Provenance: each value below was estimated by a machine-learned model emulating the named method, and none was calculated or measured. Some random noise has been added.

For the interstitial trapping energy (energy before capture minus energy after, neutral charge states throughout) for an extra Ru atom between lattice sites added to a vacancy decorated with one Bi on adjacent substitutional sites in silicon, the ML-predicted HSE06 value is about 3.0 eV.
We report the ML-predicted r2SCAN bulk-to-interface transfer energy (dopant energy at the best interface site minus that in the semiconductor) for the Sn/Si(111) interface with a single W interstitial (remark: an idealized interface) as -1.8 eV.
If you need the segregation energy (dopant energy at the best interface site minus that inside the semiconductor) for an interstitial Cl atom at the interface that Si(110) forms with Ti (remark: an idealized interface), ML-predicted r2SCAN gives -4.3 eV.
The entry for interstitial W as a nearest neighbour of Mn on the Ge sublattice in SiGe (F-43m) records the ML-predicted HSE06 pair stabilization energy (energy saved by combining two neutral defects into a neutral complex) as 2.54 eV.
In this work, the capture energy (drop in energy on adding one neutral interstitial to the neutral cluster) for Ge containing an interstitial Mn atom attached to a dopant-vacancy complex of composition Si2V at the ML-predicted HSE06 level is 4.14 eV.
Based on ML-predicted r2SCAN+rVV10, the relaxed separation energy per unit area for the Ag(111)/ZrO2(001) (tetragonal zirconia structure) interface after the addition of 8.5 S atoms per square nanometre (remark: this method failed a lab check: a work of adhesion's change between two substrates) is estimated at 0.16 J/m².
System: Si containing one Zr atom in an interstitial position and one Cl atom in place of a host Si atom as nearest neighbours; functional: ML-predicted HSE06; binding energy (energy released when two neutral defects form a neutral pair): 2.50 eV.
For C at a site normally held by O paired with vanadium at an interstitial site at nearest-neighbour distance in anatase TiO2 (remark: all defects neutral), the pairwise binding energy at the ML-predicted HSE06 level of theory is about 4.72 eV.
